Machine-learning estimates, not calculations

C (Fd-3m, no. 227), Si_{C}-C_{i} pair
functional: ML-hybrid DFT (HSE06)
binding energy (positive if they attract) (Si_C(0) + C_i(+1) → Si_C–C_i(+1)): 1.29 eV

zinc blende BAs (F-43m, no. 216), migration of the Cd_{B}–V_{B} pair, charge state -2
functional: ML-DFT (r2SCAN)
migration barrier: 3.83 eV

zinc blende ZnSe (F-43m, no. 216), Ge_{Zn}-Zr_{Zn} pair
functional: ML-estimated hybrid DFT (HSE06)
binding energy (positive if they attract) (Ge_Zn(0) + Zr_Zn(+1) → Ge_Zn–Zr_Zn(+1)): 0.36 eV

α-Al2O3, As_{O}-Na_{i} pair
functional: ML-hybrid DFT (HSE06)
binding energy (positive if they attract) (between neutral defects): 5.15 eV

InGaZnO4 (P2/m, no. 10), Be_{In}-N_{O} pair, an ordered alloy
functional: ML-hybrid DFT (HSE06)
remark: shallow levels aren't counted
transition level above valence band (+3/-1): 1.71 eV

tetragonal rutile SnO2, Ge_{Sn}-V_{Sn} pair
functional: ML-estimated hybrid DFT (HSE06)
remark: shallow levels aren't counted
transition level above valence band (-3/-4): 2.6 eV

4H-SiC (P6_3mc, no. 186), migration of the Zn_{Si}–V_{Si} pair, charge state 0
functional: estimated DFT (r2SCAN)
migration barrier: 5.19 eV

tetragonal SrTiO3 (I4/mcm), Cu on Sr's site next to Mg on Ti's site
functional: ML-estimated hybrid DFT (HSE06)
binding energy (positive if they attract) (Fermi level at the conduction band's bottom): 0 eV

bulk 2H-MoS2 (P6_3/mmc, no. 194), diffusion of interstitial O, charge state -2
functional: ML-predicted hybrid DFT (HSE06)
migration barrier: 1.58 eV

rutile GeO2 (P4_2/mnm, no. 136), N_{O}-F_{i} pair
functional: estimated hybrid DFT (HSE06)
binding energy (positive if they attract) (Fermi level at mid-gap): 0.19 eV

Si-I, pair made of interstitial Ni and interstitial vanadium
functional: surrogate hybrid DFT (HSE06)
remark: shallow levels aren't counted
transition level below conduction band (+2/+1): 0.85 eV

ZnTe (F-43m), As migration by the interstitial mechanism, zinc-blende, charge -1
functional: ML-predicted DFT (r2SCAN)
migration barrier: 0.67 eV

wurtzite ZnO (P63mc), Be on Zn's site next to interstitial Cu
functional: ML-estimated hybrid DFT (HSE06)
binding energy (positive if they attract) (Fermi level at mid-gap): 0.4 eV

monoclinic HfO2 (P21/c), Si on Hf's site next to interstitial Li
functional: ML-hybrid DFT (HSE06)
remark: shallow levels aren't counted
transition level above valence band (0/-1): 4.63 eV

alpha-quartz SiO2, F_{O}-P_{O} pair
functional: ML-estimated hybrid DFT (HSE06)
binding energy (positive if they attract) (F_O(+1) + P_O(-1) → F_O–P_O(0)): 3.04 eV

m-ZrO2, Nb_{Zr}-Cl_{i} pair
functional: ML-estimated hybrid DFT (HSE06)
remark: shallow levels aren't counted
transition level above valence band (+2/+1): 2.17 eV

beta-Si3N4, B_{Si}-C_{N} pair
functional: ML-estimated hybrid DFT (HSE06)
binding energy (positive if they attract) (between neutral defects): 1.9 eV

zinc-blende InP (F-43m), F on P's site next to O on P's site
functional: ML-estimated hybrid DFT (HSE06)
binding energy (positive if they attract) (between neutral defects): 0.73 eV

wurtzite AlN (P6_3mc, no. 186), migration of the Te_{N}–V_{N} pair, charge state -2
functional: estimated hybrid DFT (HSE06)
migration barrier: 5.1 eV

rhombohedral LaAlO3 (R-3c, no. 167), Lu_{La}-V_{O} pair
functional: surrogate hybrid DFT (HSE06)
remark: shallow levels aren't counted
transition level above valence band (+1/0): 3.95 eV

sinoite (Si2N2O), Li_{Si}-N_{O} pair
functional: surrogate hybrid DFT (HSE06)
binding energy (positive if they attract) (Li_Si(-1) + N_O(0) → Li_Si–N_O(-1)): 1.54 eV

GaSb (F-43m), Hf migration by the interstitial mechanism, zinc-blende, charge 0
functional: surrogate DFT (r2SCAN)
migration barrier: 1.52 eV

HfZrO4 (Pc), Ga on Hf's site next to Si on O's site, an ordered alloy
functional: ML-estimated hybrid DFT (HSE06)
remark: shallow levels aren't counted
transition level above valence band (+3/+1): 3.12 eV

c-In2O3, Sr_{In}-V_{In} pair
functional: estimated hybrid DFT (HSE06)
remark: shallow levels aren't counted
transition level above valence band (0/-1): 1.48 eV